{"formula": "Y4GaSi3", "sg": "Pmm2, orthorhombic", "xc": "ML-r2SCAN", "elastic constant C13 [GPa]": 34}
{"formula": "Zn5Ga2Al4", "sg": "C2/m, monoclinic", "xc": "ML-r2SCAN", "elastic constant C12 [GPa]": 55}
{"formula": "ZnO2", "sg": "P-421m", "xc": "ML-DD-r²SCANH with spin-orbit coupling", "DD-r2SCANH minimum direct gap minus fundamental gap [eV]": 0.147}
{"formula": "Li4NiCuN2", "sg": "P-3m1, trigonal", "xc": "ML-r2SCAN", "V/N [Å³/atom]": 10.3}
{"formula": "YMo6S8", "sg": "R-3", "xc": "ML-r2SCAN", "N(EF) [per eV per atom]": 0.395}
{"formula": "CsBI3", "sg": "P21/c, monoclinic", "xc": "ML-r²SCAN+rVV10", "density [g/cm3]": 4.39}
{"formula": "AlNi2Ru4Pt5", "sg": "I4mm, tetragonal", "xc": "ML-r2SCAN", "cohesive energy [eV per atom]": 5.76}
{"formula": "LaCuSeS", "sg": "R-3m", "xc": "ML-r²SCAN+rVV10 shifted to the HSE06 gap", "birefringence (λ = 589 nm)": 0.131}
{"formula": "La3CO2", "sg": "P4/mmm, tetragonal", "xc": "ML-r2SCAN", "elastic constant C13 [GPa]": 69}
{"formula": "Na3C3S", "sg": "P1, triclinic", "xc": "ML-r2SCAN", "elastic constant C11 [GPa]": 85}
{"formula": "CaSiP2", "sg": "I-42d", "xc": "ML-r2SCAN", "ab-plane effective electron mass [m₀]": 0.61}
{"formula": "VIrGe4", "sg": "P4/mmm, tetragonal", "xc": "ML-r2SCAN", "transverse sound velocity [km/s]": 2.41}